Compound, Space group, Case, Method, Ionization energy [eV]
LiBeP, F-43m, (110) slab, ML-r2SCAN+rVV10, 4.3
SrHfO3, Pnma, (101) slab, ML-r2SCAN+rVV10, 5.1
Cs2Ba3Sr3Ca2B6N12, R-3m, (01-12) slab, ML-r2SCAN, 2.4
Sr2WO4S, P-4b2, (001) slab, ML-r2SCAN+rVV10, 6.3
Tl2In4Ga4Te19, P-4, (100) slab, ML-r2SCAN, 5.4
Mg3Zn9B4N12, P2_1, (10-1) slab, ML-r2SCAN, 4.4
AuHf15O32, P1, (010) slab, ML-r2SCAN, 6.5
Y3SbO6, Ibca, (011) surface, ML-r2SCAN, 4.7